# Estimates from a network trained on simulations (not first-principles results)

Q: What does ML-r2SCAN give for orthorhombic NdIr₂B₂ [#70]?
A: The elastic modulus c33 is 283 GPa.

Task: estimate the ML-r2SCAN result for ZnPd4Al3 [R-3m].
Answer: elastic modulus c33 279 GPa

Q: What does ML-r2SCAN give for trigonal VTaGaRu [#143]?
A: The elastic modulus c33 is 341 GPa.

Q: What does ML-r2SCAN give for MgPdSi [P-6m2]?
A: The elastic modulus c33 is 141 GPa.

Task: estimate the ML-r2SCAN+rVV10 result for monoclinic C₃H₆LaN₉O [#14].
Answer: elastic modulus c33 57 GPa

Q: What does ML-r2SCAN give for orthorhombic ScVP [#62]?
A: The elastic modulus c33 is 273 GPa.

Task: estimate the ML-r2SCAN+rVV10 result for triclinic C₉H₉Br₃ [#2].
Answer: elastic modulus c33 21 GPa

Q: What does ML-r2SCAN give for rhombohedral YPdAuZn [#160]?
A: The elastic modulus c33 is 120 GPa.

Task: estimate the ML-r2SCAN result for trigonal Y₁₃AlAg₃S₉ [#162].
Answer: elastic modulus c33 123 GPa

Q: What does ML-r2SCAN give for tetragonal CsHg₂AlS₄ [#121]?
A: The elastic modulus c33 is 49 GPa.

Task: estimate the ML-r2SCAN result for tetragonal Ag₄Au₄Al [#139].
Answer: elastic modulus c33 144 GPa

Q: What does ML-r2SCAN give for rhombohedral AgInTeS [#160]?
A: The elastic modulus c33 is 85 GPa.

Task: estimate the ML-r2SCAN result for tetragonal SrScGaPt₂ [#119].
Answer: elastic modulus c33 135 GPa

Task: estimate the ML-r2SCAN+rVV10 result for orthorhombic Mg₃TeSe₂ [#71].
Answer: elastic modulus c33 117 GPa

Q: What does ML-r2SCAN+rVV10 give for C9H10NO9Y [P-1]?
A: The elastic modulus c33 is 49 GPa.

Task: estimate the ML-r2SCAN result for tetragonal Y₂Pd₅Si₂ [#123].
Answer: elastic modulus c33 203 GPa